# Surrogate-model predictions for materials that may not exist

Compound  Space group  Method  DOS at EF [per eV per atom]
La4S7  No. 121  ML-r2SCAN  0.094
BaMg10Hg4Pd6  No. 156  ML-r2SCAN  0.353
Sc3LaRu4  No. 11  ML-r2SCAN  0.65
Ca6Pt2Al  Immm  ML-r2SCAN  0.577
Y4AgAs2Ru2Rh  No. 6  ML-r2SCAN  0.396
Pt2Y7  P-3m1  ML-r2SCAN+rVV10  0.85
Ba2GaSbAs  No. 11  ML-r2SCAN+rVV10  0.460
Ca7Sm7HfMgIn42  No. 139  ML-r2SCAN  0.374